formula, symmetry, functional, remark, result
"film of largely disordered AuTi on a-ZrO₂, with 4.5 O/nm² at the interface", -, ML-r²SCAN, a learned potential made the glass, unrelaxed work of separation 3.79 J/m²
BiSnPt₆, "P4mm, no. 99", ML-r²SCAN, -, bulk modulus 166 GPa
Fm-3m HoS(100) on R-3m CaCN2(01-12), -, ML-r2SCAN+rVV10 with HSE06 band edges, this method failed a lab check; 4f levels left out, electron barrier 0.96 eV
crystalline Sb on amorphous ZrO2 with 4.5 O/nm² between them, -, ML-r²SCAN, a learned potential made the glass, unrelaxed work of separation 2.08 J/m²